# A fitted model's guesses for materials that may not exist

ML-r²SCAN + spin-orbit coupling run on C26H36B10O8 (P-1, triclinic) finished: conduction spin splitting coefficient α = 0.000 eV Å
ML-r²SCAN + spin-orbit coupling run on Ni12H19C29N3Cl2O6 (P-1, triclinic) finished: conduction spin splitting coefficient α = 0.000 eV Å
ML-r²SCAN + spin-orbit coupling run on C5H6N6 (P2/c, monoclinic) finished: conduction spin splitting coefficient α = 0.000 eV Å
ML-r²SCAN + spin-orbit coupling run on Ba2LuAuO4 (P4/mmm) finished: conduction spin splitting coefficient α = 0.000 eV Å
ML-r²SCAN + spin-orbit coupling run on ErAlO3 (erbium aluminate) (P63/mmc, hexagonal) finished: conduction spin splitting coefficient α = 0.000 eV Å
ML-r²SCAN + spin-orbit coupling run on C10H7F3N2O2Te (P-1) finished: conduction spin splitting coefficient α = 0.000 eV Å
ML-r²SCAN + spin-orbit coupling run on Fr3Rb5As2S3Br2F24 (P3) finished: conduction spin splitting coefficient α = 0.064 eV Å
ML-r²SCAN + spin-orbit coupling run on Ti2In2GaBiMo2O16 (P4/nmm, tetragonal) finished: conduction spin splitting coefficient α = 0.000 eV Å
ML-r²SCAN + spin-orbit coupling run on CsZr2(AsO4)3 (R-3c, rhombohedral) finished: conduction spin splitting coefficient α = 0.000 eV Å
ML-r²SCAN + spin-orbit coupling run on CsPrMgBr6 (P-31c, trigonal) finished: conduction spin splitting coefficient α = 0.000 eV Å
ML-r²SCAN + spin-orbit coupling run on Li4LaPrTl2Br6Cl6 (P-1) finished: conduction spin splitting coefficient α = 0.000 eV Å
ML-r²SCAN + spin-orbit coupling run on Sr2MgMoN4 (Pmmn, orthorhombic) finished: conduction spin splitting coefficient α = 0.000 eV Å
ML-r²SCAN + spin-orbit coupling run on CsAg6SeF5 (Pnma) finished: conduction spin splitting coefficient α = 0.000 eV Å
ML-r²SCAN + spin-orbit coupling run on C8H12Cl2O4 (P21/c, monoclinic) finished: conduction spin splitting coefficient α = 0.000 eV Å
ML-r²SCAN + spin-orbit coupling run on Cs4AuICl2 (P4mm, tetragonal) finished: conduction spin splitting coefficient α = 0.117 eV Å
ML-r²SCAN + spin-orbit coupling run on Ca2Sc2O5 (R-3m, rhombohedral) finished: conduction spin splitting coefficient α = 0.000 eV Å